Values estimated by a neural network (not first-principles results):

Formula & Space group & Theory & Remark & Result \\
\hline
GaAlS$_{3}$ & #33 & ML-r2SCAN+rVV10 & - & incompressibility 44 GPa \\
amorphous Ga$_{0.36}$In$_{0.35}$Sn$_{0.29}$O$_{1.645}$ & - & ML-r2SCAN+rVV10 & a learned potential made the glass & formation energy relative to the pure elements -1.8 eV atom⁻¹ \\
SnO monolayer/ZrTe$_{2}$ interface & - & ML-r2SCAN+rVV10 with HSE06 band edges & this method failed a lab check & Schottky barrier to the conduction band 2.7 eV \\
film of cubic CdF$_{2}$(110) on hexagonal Ti$_{5}$Si$_{3}$(10$\bar{1}$0) & - & ML-r2SCAN+rVV10 & this method failed a lab check & work of separation (WoS) 3.5 J/m2 \\
NaLi$_{3}$GeO$_{4}$ & #88 & ML-r²SCAN & - & shear modulus 39 GPa \\
MoGa$_{2}$ & #166 & ML-r²SCAN & - & bulk resistivity at room temperature 32 uOhm cm \\
amorphous Al$_{36}$Zr$_{64}$ & - & ML-r²SCAN & a learned potential made the glass; the modulus is about 15% above a fully relaxed glass's & Young modulus 100 GPa \\
film of TiO$_{2}$(110) [P4$_{2}$/mnm] on NiAs-type RhTe(10$\bar{1}$0) & - & ML-r2SCAN+rVV10 & this method failed a lab check & work of separation (WoS) 0.3 J/m2 \\